Estimated by a model fitted to DFT

## Nb(110)/PrScO$_{3}$(100)
estimated r²SCAN+rVV10 results
remark: this method failed a lab check: work of separation
work of separation W$_{sep}$: 2.1 J/m^2

## Au(110)/MnAs(10$\bar{1}$0)
estimated r²SCAN+rVV10 results
work of separation W$_{sep}$: 1.7 J/m^2

## Ag(100)/perovskite CaSnO$_{3}$(010)
estimated r²SCAN+rVV10 results
remark: this method failed a lab check: work of separation
work of separation W$_{sep}$: 1.3 J/m^2

## SrGa$_{4}$(101)/PbSe(111)
estimated r²SCAN+rVV10 results
remark: this method failed a lab check: work of separation
work of separation W$_{sep}$: 1 J/m^2